Predictions of a model fitted to DFT for real and hypothetical materials (not simulated directly).

We ran ML-r²SCAN+rVV10 with HSE06 band edges on hexagonal NbN(10-12) on CuBS2(110) (remark: this method failed a lab check) and found that its n-SBH is 1.38 eV.

We ran ML-r²SCAN+rVV10 with HSE06 band edges on P63/mmc Ti2AlN(0001) on C2/m As2Te3(100) (remark: this method failed a lab check) and found that its n-SBH is 0.30 eV.

We ran ML-r²SCAN+rVV10 with HSE06 band edges on RuO2(100) on Ga2Se3(010) (remark: this method failed a lab check) and found that its n-SBH is 1.56 eV.

We ran ML-r²SCAN+rVV10 with HSE06 band edges on Ti3SiC2(0001) on HfSiO4(101) (remark: this method failed a lab check) and found that its n-SBH is 2.14 eV.

We ran ML-r²SCAN+rVV10 with HSE06 band edges on NiAl(110) on Cu2HgSiTe4(001) (remark: this method failed a lab check) and found that its n-SBH is 0.24 eV.

When W5Si3(110) on RbCl(100) is calculated with ML-r²SCAN+rVV10 with HSE06 band edges (remark: this method failed a lab check), the n-SBH is 1.96 eV.

When Au(100) on ZnSiO3(100) is calculated with ML-r²SCAN+rVV10 with HSE06 band edges (remark: this method failed a lab check), the n-SBH is 2.98 eV.

We ran ML-r²SCAN+rVV10 with HSE06 band edges on TaB2(0001) on TiO2(100) (P4_2/mnm), coincidence cell 3 (remark: this method failed a lab check) and found that its n-SBH is 0.47 eV.